Surrogate-model predictions

Q: What does ML-HSE06 give for the Mn–Y complex (MnGe–YGe) in alpha-quartz germanium dioxide (remark: shallow levels aren't counted)?
A: The (0/−) charge transition level below the CBM is 2.33 eV.

Q: What does ML-predicted HSE06 give for the Mg–Na complex (MgSi–NaSi) in 4H-silicon carbide (P6$_{3}$mc) (remark: shallow levels aren't counted)?
A: The (4−/5−) charge transition level below the CBM is 0.2 eV.